These calculated values have been blurred a little, so none is exact.

In the case of As in place of P at the interface of In0.5Al0.5P on In0.5Ga0.5P(001) (0.78×10¹⁴ per cm²), the segregation energy (from the interior of In0.5Al0.5P) from approximate r²SCAN is about -0.06 eV.
The segregation energy (from the interior of Si) obtained with approximate r²SCAN for Si0.5Ge0.5 on (111) Si with S substitution for either Ge or Si at the interface (0.65×10¹⁴ atoms/cm²) (remark: the alloy is an ordered stand-in) is -0.02 eV.
Using approximate HSE06, we find that the segregation energy (from the interior of In0.5Al0.5As) for interfacial Ga occupying Al or In lattice sites in the In0.5Al0.5As/InP(001) heterostructure (1.43×10¹⁴ atoms/cm²) is -0.1 eV.
For Pb in place of Si at the interface of GaP on Si(001) (0.84×10¹⁴ per cm²), the segregation energy (from the interior of Si) at the approximate r²SCAN level of theory is 0.0 eV.
The table lists the approximate HSE06 segregation energy (from the interior of Ge) for Cl_i at the Ge/Si(111) heterointerface (1.95×10¹⁴ atoms/cm²) (remark: another sort of site lies lower) as about -0.06 eV.
According to approximate HSE06, the segregation energy (from the interior of Si) for Si0.5Ge0.5 on (110) Si with Be substitution for either Ge or Si at the interface (1.19×10¹⁴ atoms/cm²) (remark: the alloy is an ordered stand-in) equals about -0.67 eV.
The approximate HSE06 data give the segregation energy (from the interior of In0.5Ga0.5As) for Si substituting for Al, Ga or In at the In0.5Al0.5As/In0.5Ga0.5As(001) interface (1.44×10¹⁴ atoms/cm²) as about 0.06 eV.
Note that the approximate HSE06 segregation energy (from the interior of InP) for C in place of As or P at the interface of In0.5Al0.5As on InP(001) (1.43×10¹⁴ per cm²) is -0.4 eV.
For the segregation energy (from the interior of GaN) for C in place of N at the interface of In0.25Ga0.75N on GaN(0001) (2.85×10¹⁴ per cm²), the approximate r²SCAN value is about -0.2 eV.
With approximate r²SCAN, the segregation energy (from the interior of Si) for Al in place of Ge or Si at the interface of Si0.5Ge0.5 on Si(001) (0.84×10¹⁴ per cm²) (remark: the alloy is an ordered stand-in) is about -0.3 eV.
For the Cu interstitial at the interface between Si0.5Ge0.5 and the Si(111) substrate (1.95×10¹⁴ atoms/cm²) (remark: another sort of site lies lower; the alloy is an ordered stand-in), the approximate HSE06 segregation energy (from the interior of Si0.5Ge0.5) is -0.19 eV.
